# Machine-learning estimates for known or invented materials (not simulated directly)

- hexagonal AlTiO₂ in P6₃/mmc, hexagonal, paired Al-on-Ti and Ti-on-Al antisites, charge: 0: ML-DFT (r2SCAN) energy to exchange two nearby atoms 1.8 eV
- tetragonal Fe₅MnNb₂B₂(301) surface in P4/mbm, tetragonal: ML-DFT (r2SCAN) adsorption energy of H by r2SCAN -1.0 eV
- monoclinic Tc₂CrMgLi₂B₆P₁₂ in Cm, monoclinic: ML-DFT (r2SCAN) bulk modulus 126 GPa
- orthorhombic InSc₆S₄ in Cmcm, orthorhombic: ML-DFT (r2SCAN) bulk modulus 92 GPa